Machine-learning estimates, not calculations

SiC (P63mc), N migration by the interstitial mechanism, 4H, charge +2 by ML-estimated hybrid DFT (HSE06) → migration barrier 2.25 eV
hexagonal GaN, chromium–hydrogen complex (Cr_i–H_i) by surrogate hybrid DFT (HSE06) (remark: shallow levels aren't counted) → transition level below conduction band (+2/+1) 1.56 eV
anatase TiO2 (I41/amd), beryllium–copper complex (Be_Ti–Cu_Ti) by ML-predicted hybrid DFT (HSE06) → binding energy (positive if they attract) (Fermi level at the host's own trapped hole's level) 0.88 eV
bixbyite In2O3 (Ia-3), S on O's site next to a vacancy of In by ML-predicted hybrid DFT (HSE06) → binding energy (positive if they attract) (Fermi level at the host's own trapped hole's level) 5.1 eV
wurtzite ZnO, silver–strontium complex (Ag_Zn–Sr_Zn) by surrogate hybrid DFT (HSE06) (remark: shallow levels aren't counted) → transition level above valence band (+1/0) 0.27 eV
orthorhombic NiSi (Pnma), V_Si-mediated Mo_Si diffusion by ML-DFT (r2SCAN) → migration barrier 1.75 eV
rutile GeO2 (P42/mnm), arsenic–yttrium complex (As_Ge–Y_Ge) by ML-estimated hybrid DFT (HSE06) (remark: shallow levels aren't counted) → transition level above valence band (+1/0) 0.37 eV
monoclinic ZrO2, niobium–copper complex (Nb_Zr–Cu_i) by ML-estimated hybrid DFT (HSE06) (remark: shallow levels aren't counted) → transition level above valence band (+3/+2) 2.09 eV
alpha-quartz SiO2, phosphorus–tin complex (P_O–Sn_Si) by ML-hybrid DFT (HSE06) → binding energy (positive if they attract) (Fermi level at mid-gap) 1.07 eV
GaAs (F-43m), Cu migration by the interstitial mechanism, zinc-blende, charge +2 by ML-estimated DFT (r2SCAN) → migration barrier 0.36 eV
sinoite (Si2N2O), nitrogen–scandium complex (N_O–Sc_Si) by ML-hybrid DFT (HSE06) (remark: shallow levels aren't counted) → transition level above valence band (+3/+2) 0.29 eV
zircon (ZrSiO4), aluminum–beryllium complex (Al_Zr–Be_Si) by ML-estimated hybrid DFT (HSE06) (remark: shallow levels aren't counted) → transition level below conduction band (0/-1) 5.29 eV